Machine-learning estimates, not calculations

orthorhombic Al$_2$TiO$_5$ (010)/cubic Ge (111) interface; estimated r2SCAN+rVV10; ideal work of separation (W$_{sep}$) 1.18 J/m^2
hexagonal Mo$_2$GaC (10$\bar{1}$2)/tetragonal V$_5$Si$_3$ (100) interface; estimated r2SCAN+rVV10; ideal work of separation (W$_{sep}$) 4.16 J/m^2
tetragonal CrO$_2$ (101)/cubic TiTc (111) interface; estimated r2SCAN+rVV10; ideal work of separation (W$_{sep}$) 4.48 J/m^2
orthorhombic V$_3$B$_4$ (001)/trigonal MgCl$_2$ (0001) interface; estimated r2SCAN+rVV10 (remark: this method failed a lab check: work of separation); ideal work of separation (W$_{sep}$) 0.55 J/m^2
orthorhombic FeP$_2$ (010)/tetragonal KAgO (101) interface; estimated r2SCAN+rVV10; ideal work of separation (W$_{sep}$) 1.2 J/m^2
R-3m B6As(10-11) on Fm-3m NaI(100); estimated r2SCAN+rVV10; ideal work of separation (W$_{sep}$) 0.41 J/m^2
Sc (0001)/O-terminated PdCoO$_2$ (0001) (delafossite type) stack; estimated r2SCAN+rVV10 (remark: this method has passed no lab check, and failed one on pairs that react); separation work 6.62 J/m^2
P63/mmc Nb4AlC3(0001) on Ima2 Ca2Ga2O5(110); estimated r2SCAN+rVV10 (remark: this method failed a lab check: work of separation); ideal work of separation (W$_{sep}$) 1.81 J/m^2
Sb (0001)/HfO$_2$ (001) (baddeleyite structure) stack; estimated r2SCAN+rVV10 (remark: this method failed a lab check: a work of adhesion's change between two substrates); separation work 0.45 J/m^2
cubic Cu (100)/trigonal CaCd$_2$P$_2$ (10$\bar{1}$1) interface; estimated r2SCAN+rVV10 (remark: this method failed a lab check: work of separation); ideal work of separation (W$_{sep}$) 1.51 J/m^2
cubic NdB$_6$ (111)/cubic Ti$_2$C (111) interface; estimated r2SCAN+rVV10; ideal work of separation (W$_{sep}$) 3.93 J/m^2
hexagonal TiSe (10$\bar{1}$0)/orthorhombic Ni$_3$B (001) interface; estimated r2SCAN+rVV10; ideal work of separation (W$_{sep}$) 2.78 J/m^2